Machine-learning estimates, not calculations

[surrogate r2SCAN+rVV10] Ti₂InN(0001) (P6₃/mmc)/BN(0001) (P6₃/mmc) interface (remark: this method failed a lab check: work of separation): work of separation (WoS) = 0.96 J/m²
[surrogate r2SCAN+rVV10] Ta₃B₂(100) (P4/mbm)/TiIr₃(110) (Pm3̄m) interface: work of separation (WoS) = 6.18 J/m²
[surrogate r2SCAN+rVV10] P63/mmc Tm(10-10) on P63/mmc Ru(10-10): work of separation (WoS) = 4.57 J/m²
[surrogate r2SCAN+rVV10] LaPb₃(110) (Pm3̄m)/BaSiF₆(101̄0) (R3̄m) interface (remark: this method failed a lab check: work of separation): work of separation (WoS) = 0.6 J/m²
[surrogate r2SCAN+rVV10] Fm-3m Co2MnGe(100) on Immm V3B4(001): work of separation (WoS) = 5.19 J/m²
[surrogate r2SCAN+rVV10] Ca(001)/B-terminated rhenium diboride-structured ReB₂(0001) interface (remark: this method has passed no lab check, and failed one on pairs that react): interfacial cleavage energy = 2.72 J/m²
[surrogate r2SCAN+rVV10] Co₂Al₉(001) (P2₁/c)/CdSe(100) (F4̄3m) interface (remark: this method failed a lab check: work of separation): work of separation (WoS) = 1.62 J/m²
[surrogate r2SCAN+rVV10] Sc₂S₃(001) (Fddd)/ZnTe(110) (F4̄3m) interface: work of separation (WoS) = 0.33 J/m²
[surrogate r2SCAN+rVV10] CoGa₃(001) (P4₂/mnm)/NiO(100) (Fm3̄m) interface (remark: this method failed a lab check: work of separation): work of separation (WoS) = 1.13 J/m²
[surrogate r2SCAN+rVV10] TbHg(100) (Pm3̄m)/LaSeF(101̄0) (P6₃/mmc) interface (remark: this method failed a lab check: work of separation): work of separation (WoS) = 1.59 J/m²
[surrogate r2SCAN+rVV10] Fm-3m ZrB12(111) on P63/mmc ZrNi3(0001): work of separation (WoS) = 5.49 J/m²
[surrogate r2SCAN+rVV10] MoB₂(101̄4) (R3̄m)/CuAu₃(110) (Pm3̄m) interface: work of separation (WoS) = 2.71 J/m²
[surrogate r2SCAN+rVV10] YPt₃(100) (Pm3̄m)/Mg₂SiO₄(101) (Pnma) interface (remark: this method failed a lab check: work of separation): work of separation (WoS) = 1.98 J/m²
[surrogate r2SCAN+rVV10] Ru₅Si₃(010) (Pbam)/CoGe₂(201) (Cmce) interface: work of separation (WoS) = 3.3 J/m²
[surrogate r2SCAN+rVV10] V₃B₄(110) (Immm)/Tl₂PtCl₆(100) (Fm3̄m) interface (remark: this method failed a lab check: work of separation): work of separation (WoS) = 0.69 J/m²
[surrogate r2SCAN+rVV10] Pb(111)/rock salt-structured HfN(110) interface (remark: this method has passed no lab check, and failed one on pairs that react): interfacial cleavage energy = 1.99 J/m²
[surrogate r2SCAN+rVV10] ThRh₃(111) (Pm3̄m)/Ta₅Si₃(101) (I4/mcm) interface: work of separation (WoS) = 4.35 J/m²
[surrogate r2SCAN+rVV10] V₃Ge(110) (Pm3̄n)/PdAs₂(110) (Pa3̄) interface: work of separation (WoS) = 4.05 J/m²
[surrogate r2SCAN+rVV10] LaCd(110) (Pm3̄m)/MoTe₂(001) (P2₁/m) interface: work of separation (WoS) = 1.33 J/m²
[surrogate r2SCAN+rVV10] PdTe₂(0001) (P3̄m1)/Hf₃Si₂(110) (P4/mbm) interface: work of separation (WoS) = 2.9 J/m²
[surrogate r2SCAN+rVV10] Fe(110)/molybdenum disilicide-structured MoSi₂(101) interface (remark: this method has passed no lab check, and failed one on pairs that react): interfacial cleavage energy = 4.13 J/m²
[surrogate r2SCAN+rVV10] BN(110) (F4̄3m)/Li₂CeP₂(0001) (P3̄m1) interface: work of separation (WoS) = 0.88 J/m²
[surrogate r2SCAN+rVV10] TaC(100) (Fm3̄m)/LaH₂(110) (Fm3̄m) interface: work of separation (WoS) = 1.43 J/m²
[surrogate r2SCAN+rVV10] Fm-3m Rh(111) on P63/mcm Zr5Al3C(0001): work of separation (WoS) = 5.08 J/m²
[surrogate r2SCAN+rVV10] SrBiO₃(011) (P2₁/c)/Cu₂O(111) (Pn3̄m) interface: work of separation (WoS) = 1.38 J/m²
[surrogate r2SCAN+rVV10] P63/m PrBr3(10-10) on P63mc PbI2(0001): work of separation (WoS) = 0.2 J/m²
[surrogate r2SCAN+rVV10] Cu(001)/MnP-structured NiGe(210) interface (remark: this method has passed no lab check, and failed one on pairs that react): interfacial cleavage energy = 2.61 J/m²
[surrogate r2SCAN+rVV10] P-3m1 Ti2O(0001) on I41md TaP(101): work of separation (WoS) = 4.64 J/m²
[surrogate r2SCAN+rVV10] TaSi₂(0001) (P6₄22)/ErMg(110) (Pm3̄m) interface: work of separation (WoS) = 3.01 J/m²
[surrogate r2SCAN+rVV10] Ti₄O₅(101) (I4/m)/Ti(0001) (P6₃/mmc) interface: work of separation (WoS) = 4 J/m²
[surrogate r2SCAN+rVV10] MoTe₂(0001) (P6₃/mmc)/PbSe(110) (Fm3̄m) interface: work of separation (WoS) = 0.39 J/m²
[surrogate r2SCAN+rVV10] ScS(100) (Fm3̄m)/BaSnF₆(011̄2) (R3̄) interface (remark: this method failed a lab check: work of separation): work of separation (WoS) = 1.46 J/m²